According to ML-GW (G₀W₀@r2SCAN), CuSi6F5 (space group Cmcm) has an estimated electronic band gap of 2.30 eV.

At the ML-r2SCAN meta-GGA level, RaMgO2 (space group Cmcm) shows an effective mass of electrons of 0.37 m_e.

According to ML-r2SCAN meta-GGA, orthorhombic RbSi (rubidium silicide) (space group Cmce, #64) has an effective mass of electrons of 0.71 m_e.

According to ML-r2SCAN+rVV10 with HSE06 band edges, a rhombohedral KNdS$_2$ (10$\bar{1}$4)/InSe (0001) [P6$_3$/mmc] junction (remark: 4f levels left out) has a valence-band edge of KNdS$_2$ above that of InSe of 0.24 eV.